Estimated by a model fitted to DFT

We ran ML-predicted HSE06 on the Cd_In-Nb_In pair in cubic InP (space group F-43m) and found that its binding energy (positive if they attract) (between neutral defects) is 1.37 eV.
When interstitial cobalt beside bismuth at a silicon site in silicon is calculated with surrogate HSE06, the pair binding energy at total charge +2 is -0.42 eV.
We ran ML-HSE06 on Cl substituting for O in the first coordination shell of Mo at a site normally held by Ga in β-Ga2O3 and found that its charge-conserving binding energy for Cl_O(+1) + Mo_Ga(+3) → Cl_O–Mo_Ga(+4) is -1.36 eV.
When Cl on O's site next to O on Al's site in α-Al2O3 is calculated with ML-HSE06, the charge-neutral pair binding energy is 6.81 eV.
When the 1NN complex of an extra Li atom between lattice sites with one O atom in an interstitial position in hexagonal BN is calculated with ML-predicted HSE06, the binding energy for Li_i(+1) + O_i(-2) → Li_i–O_i(-1) is 3.41 eV.
When a Te_O substitution beside La on the Zn site in InGaZnO4 (space group P2/m) (an ordered alloy) is calculated with ML-HSE06, the neutral binding energy is 0.18 eV.
When a carbon atom occupying a nitrogen site beside silver at a silicon site in Si2N2O (space group Cmc21) is calculated with ML-HSE06, the binding energy (positive if they attract) (Ag_Si(+1) + C_N(0) → Ag_Si–C_N(+1)) is 1.73 eV.
We ran ML-estimated HSE06 on interstitial Cu beside Mn on the Ga site in wurtzite GaN (space group P63mc) and found that its binding energy (positive if they attract) (between neutral defects) is 2.65 eV.
When a complex of substitutional La on the Ga site and one C atom in place of a host As atom at nearest-neighbour separation in In0.5Ga0.5As, with In and Ga in alternate (001) planes (the real alloy is mostly random) is calculated with ML-estimated HSE06, the E_B (neutral) is 0.39 eV.
When substitutional arsenic on the gallium sublattice beside aluminum in place of one gallium atom in zinc-blende GaSb is calculated with ML-estimated HSE06, the binding energy when E_F lies at the valence band's top is 0.02 eV.
When a Nb_Zn substitution paired with a Zn_i interstitial in B4 ZnO is calculated with surrogate HSE06, the binding energy of the complex formed via Nb_Zn(+3) + Zn_i(+2) → Nb_Zn–Zn_i(+5) is -2.25 eV.
When a Cu atom at an interstitial site beside S at an O site in baddeleyite (ZrO2) is calculated with estimated HSE06, the binding energy at E_F = the host's own trapped hole's level is -2.13 eV.
We ran ML-HSE06 on As on the Al site next to a Mn atom occupying an Al site in wurtzite AlN and found that its energy released by the reaction As_Al(+2) + Mn_Al(0) → As_Al–Mn_Al(+2) is 0.17 eV.
When the nearest-neighbour pair of one Al atom in place of a host Si atom and the K-on-Si substitution in alpha-quartz SiO2 (space group P3221) is calculated with surrogate HSE06, the pair binding energy for a Fermi level at mid-gap is -0.57 eV.
When one Ni atom in place of a host Hf atom paired with a single Hf vacancy at nearest-neighbour distance in monoclinic HfO2 is calculated with ML-estimated HSE06, the complex binding energy for total charge -5 is -0.19 eV.
When a nearest-neighbor pair of a H interstitial and interstitial Be in zinc-blende SiGe (an ordered alloy) is calculated with surrogate HSE06, the pair binding energy for a Fermi level at the valence band's top is 0.73 eV.
We ran ML-estimated HSE06 on the nearest-neighbour pair of the Sb-on-Si substitution and substitutional Ca on the Si site in β-Si3N4 and found that its pair binding energy (Ca_Si(-2) + Sb_Si(-1) → Ca_Si–Sb_Si(-3)) is -0.53 eV.
When a single Na interstitial directly beside the Cu interstitial in bulk 2H-MoS2 is calculated with ML-estimated HSE06, the binding energy (positive if they attract) (Fermi level at the valence band's top) is -0.27 eV.
We ran estimated HSE06 on the nearest-neighbour configuration of one N atom in place of a host O atom and Be at an interstitial site in bixbyite Y2O3 and found that its pair binding energy (N_O(-1) + Be_i(+2) → N_O–Be_i(+1)) is 1.59 eV.
We ran estimated HSE06 on a nearest-neighbor pair of S at an O site and B replacing a Mg atom in MgO (space group Fm-3m) and found that its binding energy for E_F pinned at mid-gap is 1.57 eV.
We ran estimated HSE06 on N at an interstitial site next to Ba substituting for La in hexagonal La2O3 and found that its binding energy of the +1 complex is 0.59 eV.
When La in place of one Zr atom paired with a Ni atom at an interstitial site in zircon, ZrSiO4 is calculated with surrogate HSE06, the binding energy (positive if they attract) (between neutral defects) is 3.76 eV.
We ran estimated HSE06 on interstitial lithium beside copper replacing a calcium atom in fluorite CaF2 and found that its charge-conserving binding energy for Cu_Ca(-3) + Li_i(+1) → Cu_Ca–Li_i(-2) is 2.63 eV.
When the first-neighbour pair formed by a single Mo atom replacing In and the Si_O substitutional defect in bixbyite In2O3 is calculated with ML-predicted HSE06, the pair binding energy for a Fermi level at the host's own trapped hole's level is -5 eV.
We ran ML-estimated HSE06 on Zn substituting for Si paired with a vacant C site in 4H-SiC (space group P63mc) and found that its neutral-state association energy is 5.26 eV.
We ran ML-predicted HSE06 on a single Sn atom replacing C immediately neighbouring the Mo-on-C substitution in C (space group Fd-3m) and found that its binding energy, neutral complex from neutral partners is -0.32 eV.
We ran ML-HSE06 on interstitial Na with the Na_i defect as its nearest neighbour in zinc-blende GaAs and found that its binding energy (positive if they attract) (Na_i(+1) + Na_i(+1) + 2 e⁻ → Na_i–Na_i(0)) is -0.11 eV.
We ran ML-HSE06 on Hf on Al's site next to P on Al's site in zinc-blende AlAs and found that its binding energy (positive if they attract) (Hf_Al(0) + P_Al(0) → Hf_Al–P_Al(0)) is 0.53 eV.
When Fe at an interstitial site directly beside Mg substituting for Al in rhombohedral LaAlO3 (space group R-3c) is calculated with ML-estimated HSE06, the E_B (neutral) is 4.12 eV.
We ran ML-estimated HSE06 on Ge on the W sublattice in the first coordination shell of Na at a site normally held by W in 2H-WS2 and found that its reaction energy gain for Ge_W(0) + Na_W(-1) + h⁺ → Ge_W–Na_W(0) is 0.83 eV.
When an aluminum atom occupying a zinc site paired with antimony replacing a zinc atom in zinc-blende ZnSe (space group F-43m) is calculated with estimated HSE06, the binding energy (positive if they attract) (Al_Zn(+1) + Sb_Zn(+1) → Al_Zn–Sb_Zn(+2)) is -0.19 eV.